Calculated results with some random noise added

Calculations on Al on Hf's site next to Ti on Hf's site in monoclinic HfO2 (space group P21/c) with approximate HSE06 yield an Eb (> 0 is attractive) for Al_Hf^0 + Ti_Hf^0 ⇌ (Al_Hf–Ti_Hf)^0 of 0.17 eV. Calculations on Sn on Si's site next to interstitial F in diamond cubic Si (space group Fd-3m) with approximate HSE06 yield an Eb (> 0 is attractive) for Sn_Si^0 + F_i^- ⇌ (Sn_Si–F_i)^- of -0.12 eV.